Surrogate-model predictions

crystal	space group	system	method	result
cuprite (copper(I) oxide)	-	Ga–Zr complex (Ga_Cu–Zr_Cu)	ML-HSE	binding energy (positive if they attract) (Ga_Cu(+1) + Zr_Cu(+1) → Ga_Cu–Zr_Cu(+2)) -0.36 eV
quartz (silicon dioxide)	P3221, trigonal	F–Li complex (F_O–Li_Si)	surrogate HSE	binding energy (positive if they attract) (F_O(+1) + Li_Si(-1) → F_O–Li_Si(0)) 3.43 eV
monoclinic gallium(III) oxide	-	I–Cr complex (I_O–Cr_i)	estimated HSE	binding energy (positive if they attract) (Fermi level at the host's own trapped hole's level) -1.68 eV
bixbyite indium(III) oxide	-	S–Mn complex (S_O–Mn_i)	ML-estimated HSE	binding energy (positive if they attract) (S_O(+2) + Mn_i(+3) → S_O–Mn_i(+5)) -1.28 eV
cubic zinc sulphide	-	Ge–vacancy complex (Ge_Zn–V_Zn)	ML-predicted HSE	binding energy (positive if they attract) (between neutral defects) 3.59 eV
zircon (ZrSiO4)	-	Ge–Sb complex (Ge_Zr–Sb_Zr)	surrogate HSE	binding energy (positive if they attract) (Ge_Zr(+1) + Sb_Zr(+1) → Ge_Zr–Sb_Zr(+2)) -0.3 eV
IGZO	P2/m, monoclinic	Mg–W complex (Mg_Zn–W_Ga), alloy in an ordered configuration	surrogate HSE	binding energy (positive if they attract) (Fermi level at mid-gap) 0 eV
hafnium orthosilicate	I41/amd, tetragonal	Al–Br complex (Al_Si–Br_O)	surrogate HSE	binding energy (positive if they attract) (Al_Si(+1) + Br_O(+2) → Al_Si–Br_O(+3)) 1.36 eV
cubic indium(III) phosphide	F-43m, cubic	F–H complex (F_P–H_i)	estimated HSE	binding energy (positive if they attract) (F_P(0) + H_i(+1) → F_P–H_i(+1)) 1.59 eV
wurtzite AlN	P63mc	C on Al's site next to C on N's site	ML-HSE	binding energy (positive if they attract) (between neutral defects) 5 eV
alpha-calcium fluoride	-	Nb–F complex (Nb_Ca–F_i)	estimated HSE	binding energy (positive if they attract) (Nb_Ca(+3) + F_i(-1) → Nb_Ca–F_i(+2)) 1.94 eV
monoclinic zirconium dioxide	-	vacancy–N complex (V_Zr–N_i)	ML-estimated HSE	binding energy (positive if they attract) (v_Zr(-4) + N_i(+1) → v_Zr–N_i(-3)) 2.93 eV